Surrogate-model predictions for known or invented materials:

[ML-DFT-r2SCAN] titanium monosilicide deposited on a-HfO2 (remark: a learned potential made the glass; this method failed a lab check): effective work function (EWF) = 3.7 eV
[ML-r2SCAN+rVV10 with HSE06 band edges] cubic Ta3Al2C(100)/trigonal aluminum phosphate (0001) interface (remark: this method failed a lab check): n-type Schottky barrier = 2.6 eV
[ML-DFT-r2SCAN] Hf (P63/mmc), dilute Sc solute: solution energy E_sol (elemental solute reference) = 0.0 eV
[ML-DFT-HSE06] Ba8SiNiIr2Pd2 (No. 12): estimated band gap = 0.0 eV
[ML-DFT-r2SCAN] amorphous Si59Ta23Ti18 oxynitride with 28% N (remark: a learned potential made the glass): estimated Eg (with band tails) = 2.2 eV
[ML-DFT-r2SCAN] calcium in copper at 850 K: intergranular segregation free energy = -1.3 eV
[ML-DFT-r2SCAN] Fe3Os deposited on a-SiO2 (remark: a learned potential made the glass; this method failed a lab check): effective work function (EWF) = 4.3 eV
[ML-DFT-r2SCAN] Ga5Cu2B6Ir8Rh2 (No. 47): plasma frequency = 3.6 eV
[ML-r2SCAN with hybrid band edges] 4H-SiC/a-Zr0.7Tb0.3O1.13N0.48 interface (remark: a learned potential made the glass; this method failed a lab check; 4f levels left out): conduction band offset (barrier for electrons) = -0.3 eV
[ML-DFT-r2SCAN] (01-18) Ag3Al4 surface (No. 160): E_vac − EF = 4.3 eV
[ML-DFT-HSE06] amorphous SiO2-Sc2O3-Y2O3 (molar ratio 81:11.3:7.7) (remark: a learned potential made the glass): estimated Eg (with band tails) = 5.8 eV
[ML-DFT-r2SCAN] WFe2Ni (No. 123): direction-averaged coefficient of linear thermal expansion (CLTE) at 300 K = 9 ppm/K